Calculated results with some random noise added

1. magnesium oxide (space group Fm-3m), fluorine–fluorine defect pair (FO–FO): approximate hybrid DFT (HSE06) binding energy of the complex (Fermi level in the middle of the gap, positive = bound) -0.51 eV
2. zincblende gallium arsenide, carbon–silicon defect pair (CAs–SiGa): approximate hybrid DFT (HSE06) binding energy of the complex (C_As′ + Si_Ga• → (C_As-Si_Ga)×, positive = bound) 0.74 eV
3. orthorhombic yttrium fluoride, H_i diffusion, charge state -1: approximate DFT (r2SCAN) 3D migration barrier 0.5 eV
4. 4H-SiC (space group P63mc), F on C's site next to Ge on Si's site: approximate hybrid DFT (HSE06) E_CBM - E(+/0) 0.22 eV